Crystal & Symmetry & Functional & Formation energy per atom [eV/atom] \\
\hline
Zn$_{3}$MgSr & P4$_{2}$/mmc & ML-DFT-r2SCAN & -0.15 \\
Ti3Ag2N & I-42m & ML-DFT-r2SCAN & -0.63 \\